Learned estimates of DFT results (not calculations):

B₂ReW₂ (P4/mbm, tetragonal), (211) slab / ML-r²SCAN / surface energy 3.06 J/m²
Hf₅N₄Si (R-3m, rhombohedral), (10-17) slab / ML-r²SCAN / surface energy 1.71 J/m²
GaN₄Ta₃ (Pm-3m, cubic), (211) slab / ML-r2SCAN+rVV10 / surface energy 0.74 J/m²
ScZn₈ (I4/mmm, tetragonal), (110) slab / ML-r²SCAN / surface energy 0.96 J/m²